Estimated by a model fitted to DFT

Q: What does ML-estimated HSE06 give for the Si_N-Ta_Si complex in β-Si3N4 (remark: shallow levels aren't counted)?
A: The thermodynamic charge transition level (+2/0) from the valence band is 2.4 eV.

Task: estimate the ML-predicted HSE06 result for Li substituting for C beside a Be atom occupying a Si site in 4H-SiC (P63mc).
Answer: reaction energy gain for Be_Si(-2) + Li_C(0) → Be_Si–Li_C(-2) 1.52 eV

Task: estimate the ML-HSE06 result for a single Hf vacancy and one As atom in place of a host O atom on neighbouring sites in monoclinic HfO2 (P21/c) (remark: shallow levels aren't counted).
Answer: (+1/-1) level measured from the valence band maximum 2.83 eV

Task: estimate the ML-predicted HSE06 result for P at an In site paired with substitutional Zr on the In sublattice in zinc-blende InP (F-43m) (remark: shallow levels aren't counted).
Answer: transition level above valence band (+3/+1) 0.62 eV

Task: estimate the ML-predicted HSE06 result for lithium in place of one aluminum atom next to magnesium on the aluminum site in α-Al2O3 (R-3c).
Answer: binding energy (positive if they attract) (Li_Al(+1) + Mg_Al(0) → Li_Al–Mg_Al(+1)) 0.74 eV

Task: estimate the estimated HSE06 result for interstitial Cr beside an Al_Mo substitution in molybdenite (MoS2) (P63/mmc) (remark: shallow levels aren't counted).
Answer: E(0/-1) − E_VBM 0.53 eV

Task: estimate the ML-predicted HSE06 result for one Ti atom in place of a host Zr atom and a single Li interstitial on neighbouring sites in monoclinic ZrO2 (P21/c).
Answer: binding energy of the complex formed via Ti_Zr(+1) + Li_i(+1) → Ti_Zr–Li_i(+2) 0.27 eV

Task: estimate the ML-predicted HSE06 result for a nearest-neighbor pair of Hf substituting for Cd and substitutional Ca on the Cd sublattice in zinc-blende CdTe.
Answer: binding energy of the pair in charge state +2 0.06 eV